Estimates for ideal, clean interfaces

Compound  Functional  Remark  Work of separation [J/m²]
cubic ScAl3(110)/fcc Al(110) stack  ML-estimated r²SCAN+rVV10  -  2.84
Li(110) in contact with diamond-type C(001)  ML-estimated r²SCAN+rVV10  this method failed its lab check  2.6
monoclinic Pt3Si(110)/trirutile MgSb2O6(001) stack  ML-estimated r²SCAN+rVV10  this method failed a lab check: work of separation  2.43
hexagonal WC(10-10)/tetragonal BaTe3(101) stack  ML-estimated r²SCAN+rVV10  this method failed a lab check: work of separation  0.89
orthorhombic Ta3N5(110)/β-K2SO4(100) stack  ML-estimated r²SCAN+rVV10  -  0.71
hexagonal Zr5Al3C(10-10)/cubic InP(110) stack  ML-estimated r²SCAN+rVV10  this method failed a lab check: work of separation  2.26
cubic InAs(110)/monoclinic BiS2(10-1) stack  ML-estimated r²SCAN+rVV10  -  0.59
rhombohedral IrF3(10-14)/orthorhombic KNbO3(010) stack  ML-estimated r²SCAN+rVV10  -  2.3
cubic DyH2(111)/InSe(0001) (P-6m2) stack  ML-estimated r²SCAN+rVV10  this method failed a lab check: work of separation  0.74
hexagonal ScB2(10-11)/zinc-blende AlSb(111)A stack  ML-estimated r²SCAN+rVV10  this method failed a lab check: work of separation  1.7
tetragonal TaO2(110)/cubic ZrIr3(100) stack  ML-estimated r²SCAN+rVV10  -  2.47
P63/mcm Y5Ge3(0001) on P-31c Ti6O(0001)  ML-estimated r²SCAN+rVV10  -  2.92
P-421c Pd4Se(100) on Pnma CaSnO3(100)  ML-estimated r²SCAN+rVV10  this method failed a lab check: work of separation  1.61
rhombohedral AlF3(0001)/hexagonal Sc2O2S(0001) stack  ML-estimated r²SCAN+rVV10  -  0.83
cubic TiW(100) [bcc (100)]/tetragonal NaMgAs(001) stack  ML-estimated r²SCAN+rVV10  this method failed a lab check: work of separation  0.8
trigonal Sb2Te(0001)/bcc Nb(110) stack  ML-estimated r²SCAN+rVV10  -  2.3